Machine-learning estimates for known or invented materials.

Ca4H14C11SO10 [P-1]
functional: ML-r2SCAN meta-GGA
effective mass of electrons: 6.0 m0

Sr2CaMn6O9 [Immm]
functional: ML-r2SCAN+U
effective mass of electrons: 0.42 m0

Sc2Li4O9 [P2/c]
functional: ML-r2SCAN+U
effective mass of electrons: 2.09 m0

Mo3Cr2F30 [Pnma, orthorhombic]
functional: ML-r2SCAN+rVV10
effective mass of electrons: 33 m0

C16H11ClCr2O4 [P-1, triclinic]
functional: ML-r2SCAN+rVV10
effective mass of electrons: 15.8 m0

Ga5Se8 [Imm2, orthorhombic]
functional: ML-r2SCAN+U
effective mass of electrons: 0.96 m0

Y2OS2 [P21/c, monoclinic]
functional: ML-r2SCAN meta-GGA
effective mass of electrons: 2.39 m0

RbTl2TiCl6 [P1]
functional: ML-r2SCAN+rVV10
effective mass of electrons: 10.2 m0

CuCo4Sr3Te4O24 [P63, hexagonal]
functional: ML-r2SCAN meta-GGA
effective mass of electrons: 21.2 m0

BiCaO3 [P21/c, monoclinic]
functional: ML-r2SCAN meta-GGA
effective mass of electrons: 0.60 m0

PdK4P2S8 [P-1, triclinic]
functional: ML-r2SCAN+rVV10
effective mass of electrons: 3.2 m0

Y17Fe6SbO36 [P1]
functional: ML-r2SCAN meta-GGA
effective mass of electrons: 24.9 m0